Machine-learning estimates, not calculations

α-quartz SiO2 (space group P3221), nearest-neighbor pair of lithium substituting for silicon and gallium replacing a silicon atom by surrogate HSE06 → reaction energy gain for Ga_Si(-1) + Li_Si(-3) → Ga_Si–Li_Si(-4) -2.31 eV
monoclinic HfO2, Fe_Hf + V_Hf complex in the 0 charge state by surrogate HSE06 → energy barrier for diffusion (excluding formation) 3.24 eV
HfZrO4 (space group Pc), Mg_Hf-Cr_i complex, an ordered alloy by ML-HSE06 (remark: shallow levels aren't counted) → transition level for +1/0 relative to the VBM 2.73 eV
InGaZnO4 (space group P2/m), nearest-neighbour pair of a single K atom replacing Zn and one Zn atom in place of a host Ga atom, an ordered alloy by surrogate HSE06 → fixed-charge binding energy (q = 0) 0.49 eV
tetragonal SrTiO3 (space group I4/mcm), substitutional W on the Sr sublattice next to Y in place of one Sr atom by ML-HSE06 (remark: shallow levels aren't counted) → E_C − ε(+3/+2) 0.43 eV
zinc-blende ZnS, extra H atom between lattice sites adjacent to interstitial Cr by estimated HSE06 (remark: shallow levels aren't counted) → ε(+3/+2) referenced to the valence band edge 0.43 eV
zinc-blende GaSb, Sr_Ga-Cr_i pair by ML-estimated HSE06 → binding energy (positive if they attract) (Sr_Ga(-1) + Cr_i(+1) → Sr_Ga–Cr_i(0)) 0.42 eV
monoclinic ZrO2, Ga_Zr-Ni_i pair by ML-HSE06 → binding energy (positive if they attract) (Ga_Zr(-1) + Ni_i(-1) → Ga_Zr–Ni_i(-2)) 0.71 eV
fcc Pt, substitutional P on the Pt sublattice diffusing with a Pt vacancy by ML-estimated r2SCAN → migration barrier 0.63 eV
diamond-cubic Ge (space group Fd-3m), Cl interstitial paired with C occupying one Ge site at nearest-neighbour distance by ML-predicted HSE06 → neutral-state association energy 0.55 eV
CuAu-type InGaAs2, Ca_Ga-F_i pair, an ordered alloy by estimated HSE06 → binding energy (positive if they attract) (Ca_Ga(-1) + F_i(+1) → Ca_Ga–F_i(0)) 0.66 eV
3C-SiC, B_Si-Co_i complex by ML-HSE06 (remark: shallow levels aren't counted) → +1/0 level, VBM-referenced 1.52 eV
cubic BAs (space group F-43m), nearest-neighbor pair of Ga on the B site and Cl on the As site by surrogate HSE06 → charge-conserving binding energy for Cl_As(0) + Ga_B(0) → Cl_As–Ga_B(0) 0.73 eV
zinc-blende GaP (space group F-43m), As at a site normally held by Ga with a vacant P site as its nearest neighbour by ML-estimated HSE06 (remark: shallow levels aren't counted) → energy of the +2/+1 transition above the valence band top 0.37 eV
bixbyite Sc2O3, substitutional germanium on the scandium sublattice next to a magnesium atom occupying a scandium site by estimated HSE06 → equilibrium binding energy at the conduction band's bottom -0.52 eV
zinc-blende SiGe (space group F-43m), vanadium (V, which isn't a vacancy) on Ge's site next to interstitial Mn, an ordered alloy by ML-HSE06 (remark: shallow levels aren't counted) → (0/+) level relative to the valence band maximum 0.4 eV